| compound | symmetry | method | second-order elastic constant C12 [GPa] |
|---|---|---|---|
| tetragonal Sr4SbP4 | P4_2/nmc, No. 137 | ML-r²SCAN+rVV10 | 37 |
| rhombohedral In2Y7Sr4F23 | R3m, No. 160 | ML-r2SCAN | 46 |
| tetragonal InYBa | P4/nmm, No. 129 | ML-r2SCAN | 18 |
| ScNb4Cu5As10 | Pnnm | ML-r2SCAN | 74 |
| monoclinic I2PdN4O8 | P2_1/c, No. 14 | ML-r2SCAN | 14 |
| triclinic InHg2SrF8 | P-1, No. 2 | ML-r2SCAN | 50 |
| monoclinic WTa2Y2Ge4 | P2_1/c, No. 14 | ML-r2SCAN | 97 |
| tetragonal Fe2Zr3Ca2Se10 | I-4, No. 82 | ML-r2SCAN | 35 |
| tetragonal Bi2CdBa | I4/mmm, No. 139 | ML-r2SCAN | 25 |
| orthorhombic HfSr3F10 | Cmcm, No. 63 | ML-r2SCAN | 55 |
| rhombohedral InCuCa4N2 | R3, No. 146 | ML-r2SCAN | 34 |
| tetragonal GaPd4Co2Sb3 | P-4m2, No. 115 | ML-r2SCAN | 100 |
| tetragonal IrZr3Se8 | I-4m2, No. 119 | ML-r2SCAN | 31 |
| monoclinic MgSbO5P | C2/c, No. 15 | ML-r²SCAN+U | 42 |
| Tm2Pd3In | P-3m1 | ML-r2SCAN | 97 |
| cubic LaHfNi2 | Fm-3m, No. 225 | ML-r2SCAN | 82 |